Estimates for ideal, clean interfaces

P-3m1 La2O3(01-11) on P63/mmc CuAlO2(10-10) by ML-estimated r²SCAN+rVV10 → ideal work of separation (W_sep) 1.1 J m⁻²
Im-3m V(110) on Pm-3m Sc3InN(110) by ML-estimated r²SCAN+rVV10 → ideal work of separation (W_sep) 2.4 J m⁻²
Ti2AlN(0001)/InNbO4(010) interface by ML-estimated r²SCAN+rVV10 (remark: this method failed a lab check: work of separation) → ideal work of separation (W_sep) 3.9 J m⁻²
HoTl(100)/Nb6C5(110) interface by ML-estimated r²SCAN+rVV10 → ideal work of separation (W_sep) 3.7 J m⁻²
Ti4O5(100)/ScAl3(100) interface by ML-estimated r²SCAN+rVV10 → ideal work of separation (W_sep) 2.1 J m⁻²
Cs2P3(001)/BeF2(10-10) interface by ML-estimated r²SCAN+rVV10 → ideal work of separation (W_sep) 0.6 J m⁻²
NbTe2(20-1)/cubic ZrO2(110) interface by ML-estimated r²SCAN+rVV10 (remark: this method failed a lab check: work of separation) → ideal work of separation (W_sep) 0.5 J m⁻²
Cu(100)/Ti(10-11) interface by ML-estimated r²SCAN+rVV10 → ideal work of separation (W_sep) 3.9 J m⁻²
ZrGe(010)/CuAu(101) interface by ML-estimated r²SCAN+rVV10 → ideal work of separation (W_sep) 2.5 J m⁻²
PtSe2(0001)/ZrRh3(111) interface by ML-estimated r²SCAN+rVV10 → ideal work of separation (W_sep) 2.1 J m⁻²
P6422 TaSi2(10-10) on Fm-3m CdO(100) by ML-estimated r²SCAN+rVV10 (remark: this method failed a lab check: work of separation) → ideal work of separation (W_sep) 2.2 J m⁻²
R-3c Ti2O3(0001) on Fm-3m Cu(110) by ML-estimated r²SCAN+rVV10 → ideal work of separation (W_sep) 2 J m⁻²
LaH2(111)/LaB6(111) interface by ML-estimated r²SCAN+rVV10 → ideal work of separation (W_sep) 1.5 J m⁻²
Re(0001) on top of Ta2B(101) by ML-estimated r²SCAN+rVV10 (remark: this method has passed no lab check, and failed one on pairs that react) → separation work 5.1 J m⁻²
Na(110) on top of Bi2O3(010) by ML-estimated r²SCAN+rVV10 (remark: this method failed a lab check: a work of adhesion's change between two substrates) → separation work 0.6 J m⁻²
YF3(111)/tetragonal GeO2(100) interface by ML-estimated r²SCAN+rVV10 → ideal work of separation (W_sep) 0.6 J m⁻²